* Au2MgSiGe3S (P4212): ML-HSE06 electronic dielectric constant 15.6
* trigonal BaSrV4N8 (P-31m, #162): ML-HSE06 electronic dielectric constant 6.96
* monoclinic Mn2Pd3O8 (C2/m, #12): ML-r2SCAN+U and HSE06 electronic dielectric constant 7.39
* orthorhombic LiCu2PSe4 (Cmm2, #35): ML-r2SCAN electronic dielectric constant 8.7